# Learned estimates of DFT results for possibly hypothetical materials (not simulated directly)

| crystal | symmetry | method | vacuum work function [eV] |
|---|---|---|---|
| V₃Ta₅(100) surface | I4/mcm, No. 140 | ML-PBEsol | 3.94 |